| compound | symmetry | case | method | result |
|---|---|---|---|---|
| CaPSi | P4/nmm | Ca and Si on each other's sites, charge: 0 | ML-r²SCAN+rVV10 | formation energy of a close antisite pair 3.0 eV |
| Bi₄ClO₈Pa | P4/mmm | - | ML-r²SCAN | electron band mass 0.4 m0 |